Machine-learning estimates, not calculations

Crystal & Symmetry & System & Functional & Remark & Result \\
\hline
tetragonal ZrO$_2$ & P4$_2$/nmc & vanadium diffusing interstitially, 2+ charge state & estimated r²SCAN & - & migration barrier 2.35 eV \\
fcc Ag & Fm-3m & Pd–vacancy pair moving on the Ag sublattice & estimated r²SCAN & - & migration barrier 0.7 eV \\
monoclinic HfO$_2$ & P2$_1$/c & substitutional B on the Hf site complexed with substitutional F on the O site & estimated HSE06 & shallow levels aren't counted & transition level above valence band (-1/-2) 5.17 eV \\
wurtzite AlN & P63mc & Zn on Al's site next to interstitial C & ML-estimated HSE06 & - & binding energy (positive if they attract) (Fermi level at the conduction band's bottom) -0.72 eV \\
4H-SiC & P6$_3$mc & substitutional La on the C site complexed with substitutional O on the C site & estimated HSE06 & - & binding energy (positive if they attract) (La_C(0) + O_C(+2) → La_C–O_C(+2)) 1.36 eV \\
rutile SnO$_2$ & P4$_2$/mnm & substitutional B on the Sn site complexed with substitutional In on the Sn site & surrogate HSE06 & - & binding energy (positive if they attract) (Fermi level at mid-gap) -0.04 eV \\
α-CaF$_2$ & - & substitutional C on the F site complexed with interstitial F & ML-predicted HSE06 & shallow levels aren't counted & transition level above valence band (+5/+4) 0.16 eV \\
monoclinic Ga$_2$O$_3$ & - & substitutional Ca on the Ga site complexed with substitutional Mo on the Ga site & ML-predicted HSE06 & shallow levels aren't counted & transition level above valence band (0/-1) 3.61 eV \\